Machine-learning estimates, not calculations

{"formula": "orthorhombic SrZnO2(001) deposited on trigonal Tm2O2S(0001)", "xc": "estimated r2SCAN+rVV10", "work of separation (WoS) [J/m^2]": 1.52}
{"formula": "Pnma NiGe(101) on Pnma Ca2Si(011)", "xc": "estimated r2SCAN+rVV10", "remark": "this method failed a lab check: work of separation", "work of separation (WoS) [J/m^2]": 2.01}
{"formula": "rhombohedral PdCoO2(0001) deposited on rhombohedral Sb2Te3(0001)", "xc": "estimated r2SCAN+rVV10", "remark": "this method failed a lab check: work of separation", "work of separation (WoS) [J/m^2]": 2.38}
{"formula": "tetragonal FePd(001) deposited on tetragonal LiOH(001)", "xc": "estimated r2SCAN+rVV10", "remark": "this method failed a lab check: work of separation", "work of separation (WoS) [J/m^2]": 0.63}
{"formula": "P63/mmc C(0001) on Fm-3m Be2C(111)", "xc": "estimated r2SCAN+rVV10", "remark": "this method failed a lab check: work of separation", "work of separation (WoS) [J/m^2]": 0.39}
{"formula": "monoclinic TaTe2(20-1) deposited on cubic LuS(100)", "xc": "estimated r2SCAN+rVV10", "work of separation (WoS) [J/m^2]": 0.98}
{"formula": "orthorhombic NbB(111) deposited on cubic BAs(110)", "xc": "estimated r2SCAN+rVV10", "remark": "this method failed a lab check: work of separation", "work of separation (WoS) [J/m^2]": 2.66}
{"formula": "cubic LuPd(110) deposited on hexagonal Nb2AlC(10-10)", "xc": "estimated r2SCAN+rVV10", "work of separation (WoS) [J/m^2]": 2.02}
{"formula": "Sc(0001) on a rock salt-type LiCl(001) substrate", "xc": "estimated r2SCAN+rVV10", "remark": "this method failed a lab check: a work of adhesion's change between two substrates", "interfacial cleavage energy [J/m^2]": 0.58}
{"formula": "Cmme Pb2OClF(010) on I-42m Ag2ZnSnS4(001)", "xc": "estimated r2SCAN+rVV10", "work of separation (WoS) [J/m^2]": 0.36}
{"formula": "tetragonal Zr3Te(101) deposited on rhombohedral AgScO2(0001)", "xc": "estimated r2SCAN+rVV10", "remark": "this method failed a lab check: work of separation", "work of separation (WoS) [J/m^2]": 3.18}
{"formula": "tetragonal Nb5Si3(100) deposited on chalcopyrite CuBS2(101)", "xc": "estimated r2SCAN+rVV10", "remark": "this method failed a lab check: work of separation", "work of separation (WoS) [J/m^2]": 2.99}
{"formula": "Pm-3m HoRh(110) on Pnma Ca2Si(100)", "xc": "estimated r2SCAN+rVV10", "remark": "this method failed a lab check: work of separation", "work of separation (WoS) [J/m^2]": 1.37}
{"formula": "bcc Ta(110) deposited on C40 NbGe2(10-10)", "xc": "estimated r2SCAN+rVV10", "work of separation (WoS) [J/m^2]": 3.72}
{"formula": "fcc Ag(111) deposited on tetragonal MoSi2(110)", "xc": "estimated r2SCAN+rVV10", "work of separation (WoS) [J/m^2]": 2.27}
{"formula": "hexagonal Cd(10-10) deposited on hexagonal Sr(10-11)", "xc": "estimated r2SCAN+rVV10", "work of separation (WoS) [J/m^2]": 1.41}